SnO2(101) covered by Fe(110)
functional: ML-r2SCAN+rVV10
remark: this method failed a lab check
interfacial work of separation: 3.0 J/m²

PtCoO2 in contact with GaAs(001)
functional: ML-r2SCAN with HSE06 band edges
remark: this method failed a lab check
Schottky barrier Φn: 0.8 eV

potassium platinum phosphide K2PtP2 [Cmcm]
functional: ML-r2SCAN meta-GGA
modulus of rigidity (G): 14 GPa

Cd12Mn3SiSe16 [I-43m]
functional: ML-HSE06 hybrid DFT
estimated electronic band gap: 1.3 eV